Estimated by a model fitted to DFT

* 2H-MoS2, Cl_{S}–Mn_{i} complex: estimated HSE06 binding energy (positive if they attract) (Fermi level at the valence band's top) -0.8 eV
* hafnium zirconium oxide (HfZrO4) in Pc, #7, V_{Zr}–O_{i} complex, alloy in an ordered configuration: ML-HSE06 (remark: shallow levels aren't counted) transition level above valence band (-2/-4) 2.28 eV
* rocksalt TaC in Fm-3m, #225, V_{Ta}-mediated Mo_{Ta} diffusion: ML-r2SCAN migration barrier 4.86 eV
* rhombohedral LaAlO3, W_{Al}–Cu_{i} complex: ML-predicted HSE06 binding energy (positive if they attract) (W_Al(+2) + Cu_i(+1) → W_Al–Cu_i(+3)) 0.07 eV
* aluminum arsenide (AlAs), S_{As}–C_{i} complex: estimated HSE06 (remark: shallow levels aren't counted) transition level above valence band (0/-1) 1.07 eV
* alpha-quartz SiO2 in P3_221, #154, Ba_{Si}–O_{i} complex: ML-HSE06 binding energy (positive if they attract) (between neutral defects) 2.65 eV
* polar orthorhombic HfO2 in Pca2_1, #29, B interstitial migration, q = -3: estimated r2SCAN migration barrier 1.39 eV
* SiGe in F-43m, Co migration by the interstitial mechanism, ordered zinc-blende, charge +1: surrogate r2SCAN migration barrier 0.61 eV
* alpha-Al2O3 in R-3c, Ag on Al's site next to Y on Al's site: surrogate HSE06 binding energy (positive if they attract) (Ag_Al(-1) + Y_Al(0) → Ag_Al–Y_Al(-1)) 0.35 eV
* Ge, As_{Ge}–Co_{i} complex: ML-predicted HSE06 (remark: shallow levels aren't counted) transition level above valence band (+2/+1) 0.59 eV
* tetragonal SrTiO3 in I4/mcm, #140, H interstitial migration, q = -1: ML-predicted HSE06 migration barrier 0.8 eV
* 2H-WSe2, P_{Se}–Ti_{W} complex: ML-predicted HSE06 (remark: shallow levels aren't counted) transition level above valence band (0/-1) 0.29 eV
* MgO in Fm-3m, Ge on Mg's site next to Sc on Mg's site: ML-HSE06 (remark: shallow levels aren't counted) transition level above valence band (+3/+1) 3.79 eV
* alpha-SnO in P4/nmm, Sb on Sn's site next to Si on Sn's site: estimated HSE06 binding energy (positive if they attract) (Fermi level at mid-gap) 0.1 eV
* 4H-SiC, Al_{C}–Fe_{i} complex: ML-predicted HSE06 binding energy (positive if they attract) (Fermi level at the valence band's top) 0.33 eV
* InGaZnO4 in P2/m, Cd on Ga's site next to a vacancy of Zn, an ordered alloy: surrogate HSE06 (remark: shallow levels aren't counted) transition level above valence band (0/-2) 1.63 eV
* diamond (C), V_{C}–Mn_{i} complex: ML-estimated HSE06 binding energy (positive if they attract) (between neutral defects) 9.32 eV
* aluminum nitride (AlN), Ag_{Al}–Lu_{Al} complex: ML-predicted HSE06 (remark: shallow levels aren't counted) transition level above valence band (0/-1) 1.22 eV
* gallium arsenide (GaAs), Al interstitial migration, q = -1: ML-HSE06 migration barrier 1.18 eV
* gallium nitride (GaN), Ag_{Ga}–V_{Ga} complex: ML-estimated HSE06 binding energy (positive if they attract) (Ag_Ga(-1) + v_Ga(0) → Ag_Ga–v_Ga(-1)) 1.19 eV
* CuAu-type InGaAs2, Ge_{In}–Mo_{In} complex, alloy in an ordered configuration: ML-predicted HSE06 (remark: shallow levels aren't counted) transition level above valence band (+2/+1) 0.33 eV
* rutile GeO2 in P4_2/mnm, #136, C_{O}–Li_{Ge} complex: estimated HSE06 (remark: shallow levels aren't counted) transition level below conduction band (+2/+1) 1.82 eV
* rutile SnO2 in P42/mnm, interstitial N next to interstitial Ni: ML-predicted HSE06 binding energy (positive if they attract) (Fermi level at mid-gap) 0.4 eV
* bulk 2H-WS2 in P6_3/mmc, #194, Ta interstitial migration, q = +1: ML-predicted HSE06 migration barrier 1.38 eV